{"compound": "AlCaLaHfO₆", "space_group": "C2, No. 5", "method": "ML-r2SCAN", "predicted energy gap [eV]": 4.9}